Machine-learning estimates, not calculations

orthorhombic CaAg (001)/hexagonal niobium digermanide (10-10) was studied in ML-r2SCAN+rVV10, where its work of interfacial separation equals 1.8 J m⁻².

Within ML-r2SCAN+rVV10, tin (100)/corundum-type indium oxide (11−20) (remark: this method failed a lab check: a work of adhesion's change between two substrates) is found to have a work of separation (WoS) of 0.9 J m⁻².

Within ML-r2SCAN+rVV10, orthorhombic chrome carbide (001)/orthorhombic hafnium digermanide (021) is found to have a work of interfacial separation of 3.3 J m⁻².

I-4 Zr3Te(110) on P63/mmc ZrNi3(10-10) was studied in ML-r2SCAN+rVV10, where its work of interfacial separation equals 4.4 J m⁻².

Within ML-r2SCAN+rVV10, Pm-3m BaNbO3(100) on Im-3m Na(110) is found to have a work of interfacial separation of 0.7 J m⁻².

P63/mmc Sr(0001) on P63/mmc Mo2GaC(0001) was studied in ML-r2SCAN+rVV10, where its work of interfacial separation equals 2.3 J m⁻².

cubic FeNi3 (110)/cubic trinickel silicide (110) was studied in ML-r2SCAN+rVV10, where its work of interfacial separation equals 6 J m⁻².

Within ML-r2SCAN+rVV10, cubic iridium (100)/tetragonal Ca4Sb2O (001) (remark: this method failed a lab check: work of separation) is found to have a work of interfacial separation of 2.1 J m⁻².

Within ML-r2SCAN+rVV10, hexagonal tantalum diboride (0001)/hexagonal magnesium diboride (10-10) is found to have a work of interfacial separation of 5.5 J m⁻².

Cmce Ga(111) on Fm-3m Ni(110) was studied in ML-r2SCAN+rVV10, where its work of interfacial separation equals 4 J m⁻².

Within ML-r2SCAN+rVV10, hexagonal tantalum diboride (10-11)/cubic AuZn (100) is found to have a work of interfacial separation of 2.5 J m⁻².

Fm-3m ThGe(100) on R-3c Ga2O3(10-11) was studied in ML-r2SCAN+rVV10 (remark: this method failed a lab check: work of separation), where its work of interfacial separation equals 2.4 J m⁻².